{"compound": "NbTa/amorphous SiO2 gate stack", "method": "ML-r²SCAN", "remark": "a learned potential made the glass", "unrelaxed work of separation [J/m²]": 2.5}
{"compound": "largely disordered Al3Pt/amorphous Al2O3 gate stack, with 7 O/nm² at the interface", "method": "ML-r²SCAN", "remark": "a learned potential made the glass", "unrelaxed work of separation [J/m²]": 2.9}
{"compound": "CaZr on amorphous Al2O3 with 4.5 O/nm² between them", "method": "ML-r²SCAN", "remark": "a learned potential made the glass", "unrelaxed work of separation [J/m²]": 2.8}
{"compound": "LaAl/amorphous Al2O3 gate stack", "method": "ML-r²SCAN", "remark": "a learned potential made the glass", "unrelaxed work of separation [J/m²]": 2.4}
{"compound": "InMg on amorphous Al2O3", "method": "ML-r²SCAN", "remark": "a learned potential made the glass", "unrelaxed work of separation [J/m²]": 1.4}
{"compound": "crystalline Zn3AlN4 on amorphous Al2O3", "method": "ML-r²SCAN", "remark": "a learned potential made the glass", "unrelaxed work of separation [J/m²]": 2.0}
{"compound": "IrLu/amorphous ZrO2 gate stack, with 7 O/nm² at the interface", "method": "ML-r²SCAN", "remark": "a learned potential made the glass", "unrelaxed work of separation [J/m²]": 4.2}
{"compound": "HfNi/amorphous HfSiO4 gate stack", "method": "ML-r²SCAN", "remark": "a learned potential made the glass", "unrelaxed work of separation [J/m²]": 2.5}
{"compound": "crystalline Ti3MnC4/amorphous Al2O3 gate stack, with 7 O/nm² at the interface", "method": "ML-r²SCAN", "remark": "a learned potential made the glass", "unrelaxed work of separation [J/m²]": 2.0}
{"compound": "crystalline V3TaN4/amorphous Al2O3 gate stack", "method": "ML-r²SCAN", "remark": "a learned potential made the glass", "unrelaxed work of separation [J/m²]": 1.4}
{"compound": "Sc3Nb/amorphous SiO2 gate stack", "method": "ML-r²SCAN", "remark": "a learned potential made the glass", "unrelaxed work of separation [J/m²]": 3.9}
{"compound": "crystalline Nb3YN4 on amorphous ZrO2", "method": "ML-r²SCAN", "remark": "a learned potential made the glass", "unrelaxed work of separation [J/m²]": 2.3}
{"compound": "IrTl/amorphous ZrO2 gate stack", "method": "ML-r²SCAN", "remark": "a learned potential made the glass", "unrelaxed work of separation [J/m²]": 0.3}
{"compound": "largely disordered AlCa on amorphous HfO2 with 2 O/nm² between them", "method": "ML-r²SCAN", "remark": "a learned potential made the glass", "unrelaxed work of separation [J/m²]": 3.0}
{"compound": "NiV/amorphous HfO2 gate stack", "method": "ML-r²SCAN", "remark": "a learned potential made the glass", "unrelaxed work of separation [J/m²]": 2.8}
{"compound": "largely disordered NiTl/amorphous HfO2 gate stack", "method": "ML-r²SCAN", "remark": "a learned potential made the glass", "unrelaxed work of separation [J/m²]": 0.5}
{"compound": "crystalline TaZr/amorphous HfO2 gate stack", "method": "ML-r²SCAN", "remark": "a learned potential made the glass", "unrelaxed work of separation [J/m²]": 3.6}
{"compound": "crystalline MoGaC2/amorphous SiO2 gate stack", "method": "ML-r²SCAN", "remark": "a learned potential made the glass", "unrelaxed work of separation [J/m²]": 0.7}
{"compound": "crystalline Ir3W/amorphous Al2O3 gate stack", "method": "ML-r²SCAN", "remark": "a learned potential made the glass", "unrelaxed work of separation [J/m²]": 2.0}
{"compound": "Nb3Tl on amorphous Al2O3", "method": "ML-r²SCAN", "remark": "a learned potential made the glass", "unrelaxed work of separation [J/m²]": 1.0}
{"compound": "crystalline NbZrC2/amorphous Al2O3 gate stack", "method": "ML-r²SCAN", "remark": "a learned potential made the glass", "unrelaxed work of separation [J/m²]": 1.3}
{"compound": "crystalline Mg3Mo/amorphous ZrO2 gate stack, with 2 O/nm² at the interface", "method": "ML-r²SCAN", "remark": "a learned potential made the glass", "unrelaxed work of separation [J/m²]": 3.2}
{"compound": "Bi3Ni/amorphous SiO2 gate stack", "method": "ML-r²SCAN", "remark": "a learned potential made the glass", "unrelaxed work of separation [J/m²]": 0.0}
{"compound": "AlCd/amorphous HfSiO4 gate stack", "method": "ML-r²SCAN", "remark": "a learned potential made the glass", "unrelaxed work of separation [J/m²]": 0.7}
{"compound": "largely disordered NiTl/amorphous ZrO2 gate stack, with 2 O/nm² at the interface", "method": "ML-r²SCAN", "remark": "a learned potential made the glass", "unrelaxed work of separation [J/m²]": 1.2}
{"compound": "largely disordered PbFe/amorphous ZrO2 gate stack", "method": "ML-r²SCAN", "remark": "a learned potential made the glass", "unrelaxed work of separation [J/m²]": 0.4}
{"compound": "crystalline HfTaN2 on amorphous HfO2 with 2 O/nm² between them", "method": "ML-r²SCAN", "remark": "a learned potential made the glass", "unrelaxed work of separation [J/m²]": 3.1}
{"compound": "CuNi/amorphous Al2O3 gate stack", "method": "ML-r²SCAN", "remark": "a learned potential made the glass", "unrelaxed work of separation [J/m²]": 1.3}
{"compound": "Sc3Ca on amorphous Al2O3", "method": "ML-r²SCAN", "remark": "a learned potential made the glass", "unrelaxed work of separation [J/m²]": 3.7}
{"compound": "largely disordered RuTa/amorphous SiO2 gate stack", "method": "ML-r²SCAN", "remark": "a learned potential made the glass", "unrelaxed work of separation [J/m²]": 2.5}
{"compound": "Cu3Sr on amorphous HfSiO4", "method": "ML-r²SCAN", "remark": "a learned potential made the glass", "unrelaxed work of separation [J/m²]": 1.8}
{"compound": "largely disordered Os3Ba/amorphous HfSiO4 gate stack", "method": "ML-r²SCAN", "remark": "a learned potential made the glass", "unrelaxed work of separation [J/m²]": 2.1}